Surrogate-model predictions

formula & symmetry & case & functional & remark & result \\
\hline
4H-SiC & P63mc & 1NN complex of B on the C sublattice with Se at a site normally held by C & surrogate HSE06 & shallow levels aren't counted & +1/0 level relative to the VBM 2.85 eV \\
Al2O3 & - & I interstitial, q = -1, θ-phase & estimated r2SCAN & - & long-range migration barrier 1.07 eV \\